# Learned estimates of DFT results

| Formula | Symmetry | Method | Remark | Result |
|---|---|---|---|---|
| junction between InxGa1−xAs (x = 0.8125) and CdSe (substrate: GaSb(001)) | - | ML-HSE06+SOC | this method failed a lab check | VBO (first layer relative to the second layer) 0.8 eV |
| BaNaCuGeSe4 | #144 | ML-r2SCAN meta-GGA | - | modulus of rigidity 18 GPa |
| Sb16H12MgAs6S4 | P21/c | ML-r2SCAN+rVV10 | - | effective mass (holes) 0.7 m_e |
| Ru (10-10) deposited on Ca2ZnN2 (001) | - | ML-r2SCAN+rVV10 with HSE06 band edges | this method failed a lab check | n-type Schottky barrier height 0.7 eV |